Estimated by a model fitted to DFT

Formula	Symmetry	Case	Theory	Result
GaInO4Zn	P2/m, #10	Zr at the In position neighboring a Mn interstitial, modeled as an ordered alloy	ML-estimated HSE	binding energy (positive if they attract) (between neutral defects) 0.12 eV
β-Si3N4	P63/m	Li on Si's site next to Mg on Si's site	surrogate HSE	binding energy (positive if they attract) (Li_Si(-1) + Mg_Si(-2) → Li_Si–Mg_Si(-3)) -0.43 eV
theta-Al2O3	C2/m, #12	C at the O position neighboring Sn at the Al position	surrogate HSE	binding energy (positive if they attract) (C_O(+4) + Sn_Al(+1) → C_O–Sn_Al(+5)) -1.69 eV
rutile GeO2	P4_2/mnm, #136	Ga at the Ge position neighboring a Li interstitial	ML-estimated HSE	binding energy (positive if they attract) (Fermi level at the valence band's top) 0.3 eV
4H-CSi	-	Be at the Si position neighboring a Ni interstitial	ML-estimated HSE	binding energy (positive if they attract) (Be_Si(0) + Ni_i(+1) → Be_Si–Ni_i(+1)) 2.14 eV
monoclinic ZrO2	P21/c	Ta on Zr's site next to W on Zr's site	ML-HSE	binding energy (positive if they attract) (between neutral defects) 0.14 eV
ZB AsGa	-	Al at the Ga position neighboring S at the As position	ML-estimated HSE	binding energy (positive if they attract) (Al_Ga(0) + S_As(+1) → Al_Ga–S_As(+1)) 0.07 eV
polar orthorhombic HfO2	Pca2_1, #29	Li at the Hf position neighboring Na at the Hf position	ML-predicted HSE	binding energy (positive if they attract) (Li_Hf(0) + Na_Hf(0) → Li_Hf–Na_Hf(0)) 1.57 eV